Machine-learning estimates for materials that may not exist (not calculations)

ML-r2SCAN run on BaNbAsO6 (P312) finished: ΔEf = -2.47 eV per atom
ML-r2SCAN+U run on Sr4FeNbO8 (Pca21) finished: ΔEf = -2.98 eV per atom